Estimated by a model fitted to DFT

| Compound | Space group | System | Functional | Remark | Result |
|---|---|---|---|---|---|
| monoclinic HfO2 | - | W(Hf)–P(Hf) pair | ML-estimated DFT-HSE06 | shallow levels aren't counted | trap level Et − Ev (3+/2+) 2.87 eV |
| MgO | - | V(Mg)–F(O) pair | ML-predicted DFT-HSE06 | shallow levels aren't counted | trap level Et − Ev (0/-) 0.72 eV |
| 2H-MoS2 | - | F(i)–Ba(Mo) pair | estimated DFT-HSE06 | shallow levels aren't counted | trap level Et − Ev (2-/3-) 1.24 eV |
| ZrHfO4 | Pc, #7 | P(Hf)–In(Zr) pair, ordered alloy phase | estimated DFT-HSE06 | shallow levels aren't counted | trap level Et − Ev (+/0) 0.65 eV |
| Si2N2O | Cmc21 | S on O's site next to Sr on Si's site | ML-DFT-HSE06 | shallow levels aren't counted | trap level Et − Ev (+/0) 1.68 eV |
| Si | - | Fe(i)–F(Si) pair | ML-DFT-HSE06 | shallow levels aren't counted | trap level Et − Ev (+/0) 0.51 eV |
| 4H-SiC | P63mc, #186 | Cu(C)–B(Si) pair | surrogate DFT-HSE06 | shallow levels aren't counted | trap level Et − Ev (+/0) 0.55 eV |
| zinc-blende SiGe | F-43m | Ga on Si's site next to Sc on Ge's site, an ordered alloy | ML-predicted DFT-HSE06 | shallow levels aren't counted | trap level Et − Ev (0/-) 0.17 eV |